# Surrogate-model predictions for possibly hypothetical materials

When the (10$\bar{1}$) surface of monoclinic W$_{2}$Tl$_{2}$O$_{7}$ (space group P2$_{1}$/c) is calculated with ML-r2SCAN+U+rVV10, the surface energy is 0.5 J/m².
We ran ML-r2SCAN+rVV10 on the (210) surface of orthorhombic Cr$_{2}$BaTe$_{4}$ (space group Pnma) and found that its surface energy is 0.6 J/m².
When the (21$\bar{3}$4) surface of rhombohedral TiLu$_{3}$O$_{6}$ (space group R$\bar{3}$) is calculated with ML-r2SCAN meta-GGA, the surface energy is 1.4 J/m².
We ran ML-r2SCAN meta-GGA on the (111) surface of cubic AuAgCu$_{4}$ (space group F$\bar{4}$3m) and found that its surface energy is 1.4 J/m².
We ran ML-r2SCAN+rVV10 on the (100) surface of Cu(SCN)2 (space group P-1) and found that its surface energy is 0.2 J/m².
We ran ML-r2SCAN meta-GGA on the (101) surface of Sr2PdNi2 (space group P4/mmm) and found that its surface energy is 0.8 J/m².
When the (10$\bar{1}$0) surface of hexagonal GaY$_{2}$ (space group P6$_{3}$/mmc) is calculated with ML-DFT (PBEsol), the surface energy is 1.2 J/m².
When the (001) surface of tetragonal BiAu$_{2}$BaSb (space group P4/nmm) is calculated with ML-r2SCAN+rVV10, the surface energy is 0.8 J/m².